These calculated values have been blurred a little, so none is exact

approximate HSE06 run on wurtzite GaN, Al_Ga substitutional defect directly beside one Li atom in place of a host Ga atom finished: fixed-charge binding energy (q = +1) = 0.16 eV